Machine-learning estimates for materials that may not exist (not first-principles results).

Calculations on a film of AlGaAs2(112) (P-4m2) [zincblende (110)] on CsS(010) (Immm) with ML-r²SCAN+rVV10 with HSE06 band edges yield a valence-band offset (AlGaAs2 minus CsS) of 0.6 eV. With ML-r2SCAN, we obtain for the (010) surface of Ni2Ga3 (Cmcm) an energy of chlorine adsorption with the regularized-restored SCAN (r²SCAN) functional of -1.2 eV. With ML-r²SCAN+rVV10, we obtain for amorphous germanium-antimony-selenium (10 at.% Ge, 16 at.% Sb and 74 at.% Se) (remark: a learned potential made the glass) a Young's modulus (Y) of 16 GPa. Calculations on the Ta2GaC(0001) (P63/mmc)/Ca3PN(100) (Pm-3m) contact, fit 3 with ML-r²SCAN+rVV10 with HSE06 band edges (remark: this method failed a lab check) yield a φBn of 1.1 eV. Calculations on the interface of β-Al0.75Ga1.25O3 with β-Al0.5In0.25Ga1.25O3, coherently strained to (001)-oriented β-Al0.25In0.25Ga1.5O3 with an ML model of a dielectric-dependent hybrid + SOC (remark: this method failed a lab check) yield a valence-band offset (β-Al0.75Ga1.25O3 minus β-Al0.5In0.25Ga1.25O3) of -0.1 eV. Calculations on CuLuO3 (Cmc21) with ML-r²SCAN+U yield an estimated electronic band gap of 0.4 eV. With ML-r2SCAN, we obtain for largely disordered CuHf on amorphous HfO2 with 2 O/nm² between them (remark: a learned potential made the glass; this method failed a lab check) an effective work function (EWF) of 3.6 eV. With ML-r²SCAN+rVV10, we obtain for HfLa2Te4S (Pbam) an estimated electronic band gap of 0.2 eV.